Estimated by a model fitted to DFT

Formula & Space group & System & Functional & Result \\
\hline
β-Ga2O3 & C2/m & Li–In defect pair (Li_Ga–In_Ga) & estimated HSE & binding energy (positive if they attract) (In_Ga(0) + Li_Ga(+1) → In_Ga–Li_Ga(+1)) 0.09 eV \\
Si & - & Ni–Ba defect pair (Ni_i–Ba_Si) & ML-estimated HSE & binding energy (positive if they attract) (Ba_Si(0) + Ni_i(0) → Ba_Si–Ni_i(0)) 0.89 eV \\
AlN & - & Sc–Re defect pair (Sc_Al–Re_Al) & ML-predicted HSE & binding energy (positive if they attract) (between neutral defects) 0.27 eV \\
bixbyite In2O3 & Ia-3 & Ca on In's site next to Nb on In's site & surrogate HSE & binding energy (positive if they attract) (between neutral defects) 3 eV \\